## Ti7AlVPb7O32 (P4122)
ML-r²SCAN + spin-orbit coupling results
linear spin-splitting coefficient of the conduction band: 0.028 eV Å

## Cs2MoO2Se2 (P21/c)
ML-r²SCAN + spin-orbit coupling results
linear spin-splitting coefficient of the conduction band: 0.000 eV Å

## NaSn2BiCl8 (P-1)
ML-r²SCAN + spin-orbit coupling results
linear spin-splitting coefficient of the conduction band: 0.000 eV Å

## SnLi<sub>4</sub>O<sub>4</sub> (#63)
ML-r²SCAN + spin-orbit coupling results
linear spin-splitting coefficient of the conduction band: 0.000 eV Å

## GaNi<sub>2</sub>F<sub>7</sub> (#62)
ML-r²SCAN + spin-orbit coupling results
linear spin-splitting coefficient of the conduction band: 0.000 eV Å

## NbYCa<sub>2</sub>O<sub>6</sub> (#12)
ML-r²SCAN + spin-orbit coupling results
linear spin-splitting coefficient of the conduction band: 0.000 eV Å

## Zn<sub>3</sub>Mn<sub>2</sub>KCsS<sub>2</sub>O<sub>12</sub> (#6)
ML-r²SCAN + spin-orbit coupling results
linear spin-splitting coefficient of the conduction band: 0.042 eV Å

## CaSr<sub>2</sub>RaSi<sub>2</sub>O<sub>8</sub> (#164)
ML-r²SCAN + spin-orbit coupling results
linear spin-splitting coefficient of the conduction band: 0.000 eV Å

## Rb3Al2N3 (P21/m)
ML-r²SCAN + spin-orbit coupling results
linear spin-splitting coefficient of the conduction band: 0.000 eV Å

## Li5Mg4Al3O6F10 (Pnma)
ML-r²SCAN + spin-orbit coupling results
linear spin-splitting coefficient of the conduction band: 0.000 eV Å

## ZnCu<sub>2</sub>SiSeS<sub>3</sub> (#8)
ML-r²SCAN + spin-orbit coupling results
linear spin-splitting coefficient of the conduction band: 0.083 eV Å

## Ca4Sb2O9 (P-3c1)
ML-r²SCAN + spin-orbit coupling results
linear spin-splitting coefficient of the conduction band: 0.000 eV Å

## AuAg<sub>2</sub>CsSe<sub>2</sub> (#12)
ML-r²SCAN + spin-orbit coupling results
linear spin-splitting coefficient of the conduction band: 0.000 eV Å

## AgTlRaO3 (C2/c)
ML-r²SCAN + spin-orbit coupling results
linear spin-splitting coefficient of the conduction band: 0.000 eV Å

## NbTe<sub>8</sub>RuSe<sub>2</sub>I<sub>4</sub> (#148)
ML-r²SCAN + spin-orbit coupling results
linear spin-splitting coefficient of the conduction band: 0.000 eV Å

## Ni10H10N4OS (P-1)
ML-r²SCAN + spin-orbit coupling results
linear spin-splitting coefficient of the conduction band: 0.000 eV Å